Neural-network predictions for possibly hypothetical materials.

ZnAl3P2Se2 [P-4m2, #115], P(Se) defect, at the allowed chemical potentials that minimize its formation energy
functional: ML-r²SCAN with HSE06 band edges
remark: further charges may be stable
midgap formation energy: 0.41 eV

ScSiTaN4 [P41]
functional: ML-HSE06 hybrid DFT
predicted VBM–CBM gap: 1.30 eV

NbNi2 [I4/mmm]
functional: ML-r2SCAN meta-GGA
plasma energy ħω_p: 4.45 eV

S6AuSb2 [P-62m, #189]
functional: ML-r2SCAN meta-GGA
predicted VBM–CBM gap: 0.00 eV

TaV8Rh3Ga2C4 [P-6m2, #187]
functional: ML-r2SCAN meta-GGA
modulus of rigidity (G): 116 GPa

Sr6SnGe2 [Immm, #71]
functional: ML-r2SCAN meta-GGA
formation energy: -0.61 eV atom⁻¹

BaYHO2 [Imma]
functional: ML-r2SCAN meta-GGA
bulk modulus: 89 GPa

CdSe [P63mc], Cd migration by the vacancy mechanism, charge: 2, path: the easiest
functional: ML-r²SCAN+rVV10 on a learned potential's paths
migration barrier: 0.79 eV

a-Si0.56Al0.28Ti0.16O1.196N0.442
functional: an ML model of a learned potential
mass density: 2.80 g cm⁻³

a-Hf0.71La0.2Al0.09O0.87N0.657
functional: ML-r²SCAN+rVV10
remark: a learned potential made the glass
Young's modulus: 135 GPa

EuH2 [Fm-3m]
functional: ML-HSE06 hybrid DFT
predicted VBM–CBM gap: 0.14 eV

Al (100) on BaF2 (110)
functional: ML-r²SCAN+rVV10 with HSE06 band edges
remark: this method failed a lab check
Schottky barrier Φ_n: 2.48 eV

InAs0.875P0.125/GaAs on GaAs(110)
functional: ML-HSE06+SOC
remark: this method failed a lab check
VBO (InAs0.875P0.125 − GaAs): 0.38 eV

SrPt3O7 [R-3]
functional: ML-r²SCAN+rVV10
formation energy: -1.14 eV atom⁻¹

In0.125Ga0.875As0.8125P0.1875/AlxGa1−xAs (x = 0.1875) heterojunction, strained to AlAs0.375P0.625 (001)
functional: ML-HSE06+SOC
remark: this method failed a lab check
VBO (In0.125Ga0.875As0.8125P0.1875 − Al0.1875Ga0.8125As): 0.07 eV

DyMo2SbO9 [C2/c, #15]
functional: ML-HSE06 hybrid DFT
ion-clamped dielectric constant: 3.66

a-P40Se51Te9
functional: ML-r²SCAN+rVV10
remark: a learned potential made the glass
Young's modulus: 16.0 GPa

ordered Zn0.75Cd0.25S [I-42m, #121], Al(Zn) defect
functional: ML-r²SCAN+rVV10 with HSE06 band edges
remark: further charges may be stable
ε(+1/0) − E_v: 2.91 eV

Co (0001)/BeAl2O4 (101) stack
functional: ML-r²SCAN+rVV10 with HSE06 band edges
Schottky barrier Φ_n: 4.60 eV

Sc8Zr31RuN40 [P4/m], neutral N vacancy, N-rich
functional: ML-r2SCAN meta-GGA
E_form: 0.89 eV

ZrSGa [P-62m, #189]
functional: ML-r2SCAN meta-GGA
modulus of rigidity (G): 57 GPa

Sn2Se3S [Pmmn]
functional: ML-HSE06 hybrid DFT
predicted VBM–CBM gap: 1.03 eV

U2Ga13Co3Ir3 [Cmcm]
functional: ML-r2SCAN meta-GGA
predicted VBM–CBM gap: 0.00 eV

La3Mg2AgSe6Br2 [Cc, #9]
functional: ML-HSE06 hybrid DFT
predicted VBM–CBM gap: 2.75 eV